Estimates for ideal, clean interfaces

## R-3m Ti8C5(01-12) on P-3m1 SrMg2As2(10-11)
ML-estimated r2SCAN+rVV10 results
remark: this method failed a lab check: work of separation
work of separation: 1.05 J/m²

## tetragonal copper gallium sulfide (110) with a tetragonal Ba₃In₂O₆(001) overlayer
ML-estimated r2SCAN+rVV10 results
work of separation: 0.54 J/m²

## γ-AgI(100) with a hexagonal ruthenium(0001) overlayer
ML-estimated r2SCAN+rVV10 results
remark: this method failed a lab check: work of separation
work of separation: 1.62 J/m²

## bcc sodium(100) with a hexagonal chromium aluminum carbide (101̄0) overlayer
ML-estimated r2SCAN+rVV10 results
work of separation: 1.04 J/m²

## R-3m Sb(0001) on P6/mmm HfB2(10-11)
ML-estimated r2SCAN+rVV10 results
work of separation: 1.16 J/m²

## P63/mmc Co(0001) on Pm-3m ScPt(110)
ML-estimated r2SCAN+rVV10 results
work of separation: 3.26 J/m²

## monoclinic Ta₆S(100) with a bcc vanadium(110) overlayer
ML-estimated r2SCAN+rVV10 results
work of separation: 4.27 J/m²

## zircon-type hafnium silicate (101) with a bcc niobium(110) overlayer
ML-estimated r2SCAN+rVV10 results
remark: this method failed a lab check: work of separation
work of separation: 2.03 J/m²